Machine-learning estimates, not calculations

polar orthorhombic HfO2, Lu_Hf-Zr_Hf pair; surrogate HSE06; complex binding energy for total charge +1: 0.01 eV
Hf0.5Zr0.5O2 in hafnia's polar orthorhombic form, with Hf and Zr in alternate (001) planes, Al_Hf-Br_O complex; ML-HSE06 (remark: shallow levels aren't counted); +2/0 level relative to the VBM: 1.07 eV